Estimates, from a fitted model

For each compound: ML-estimated band gap [electron volts]; ML-estimated formation enthalpy [eV/atom]; ML-estimated atomic volume [Å³]
Ba₀.₉₈Sr₀.₀₂Lu₂Se₄ 2.2, -2.16, 28
BiGaY₄S₉ (Aea2) 2.0, -1.76, 22
Hf₀.₃Sn₀.₇Se₂ 1.0, -0.73, 26
Mg₁.₀₇Ga₁.₈₄₃Sr₀.₀₉₇O₄ (Fd-3m) 5.2, -2.58, 10.3
Li₀.₁₅Na₀.₃₅CoO₂ (Pmmn) 1.1, -1.42, 10.7
Zn₀.₆₃Cd₀.₃₇S 3.0, -0.93, 22
Cd0.2Zn0.8Al2Se4 3.3, -1.02, 24
Gd₂LiNaSe₄ 2.8, -1.88, 25